These calculated values have been blurred a little, so none is exact.

When vacancy-mediated iron diffusion on the gallium sublattice in GaN (q = -3, unpaired electrons: 5) is treated with approximate HSE06, the barrier to migration along the (0 0 1) plane is about 1.8 eV.
The approximate HSE06 functional places the charge-state transition level (2+/+) under the CBM for C on N's site next to a vacancy of B in h-BN (P63/mmc) (remark: C_N–v_B(+2) can rearrange into a lower defect; C_N–v_B(+1) can rearrange into a lower defect; C_N–v_B can rearrange into a lower defect) at 3.46 eV.
For the segregation energy E_seg from the bulk of Ga for Si in the film (site 1, with 2 Ti and 4 Si as neighbours) at a contact of amorphous Ti0.50Si0.50 on Si, sample 6, approximate HSE06 + SOC yields about -1.2 eV.
When GaAs0.9375Sb0.0625/AlAs on GaAs(001) is treated with approximate HSE06 + SOC, the electron barrier from the first layer into the second layer is 0.1 eV.
The entry for Sn in place of Ge or Si at the interface of Ge on Si(111) (1.95×10¹⁴ per cm²) records the approximate HSE06 energy change on moving the impurity from bulk silicon to the interface as about -0.08 eV.
Approximate HSE06 puts the migration barrier in all three dimensions for vacancy-mediated calcium diffusion on the cadmium sublattice in CdTe (q = -2) at about 0.49 eV.
Result for amorphous Hf0.7Sc0.3O1.85 on 4H-SiC (remark: a learned potential made the glass; this method failed a lab check: barrier for electrons), approximate r²SCAN with hybrid band edges level, electron injection barrier: about 0.9 eV.
